Surrogate-model predictions

| Formula | Symmetry | System | Theory | Binding energy for Sn_{In}• + Sn_{Zn}• -> (Sn_{In}-Sn_{Zn})•• (positive = bound) [eV] |
|---|---|---|---|---|
| IGZO (InGaZnO₄) | P2/m, No. 10 | pair made of a tin-on-zinc substitution and a tin-on-indium substitution, ordered arrangement of the alloy atoms | ML-predicted hybrid DFT (HSE06) | -0.37 |